Approximate values from a learned model for materials that may not exist (not calculations)

Task: estimate the ML-r²SCAN+rVV10, against HSE06's band edges result for the H interstitial (H_i) in lead selenide (space group Pnma, no. 62).
Answer: defect's deepest level, from the nearer band edge 0.205 eV